| compound | symmetry | functional | largest shear thickness coupling k2 [%] |
|---|---|---|---|
| Ag2AlInO4 | I-4 | ML-r2SCAN | 10.5 |